Machine-learning estimates, not calculations

Within estimated r2SCAN+rVV10, cubic ErAs(100) deposited on orthorhombic SrSn(111) is found to have a work of separation of 0.9 J/m^2.
Within estimated r2SCAN+rVV10, hexagonal Hf(0001) deposited on trigonal Ta2C(0001) is found to have a work of separation of 5.3 J/m^2.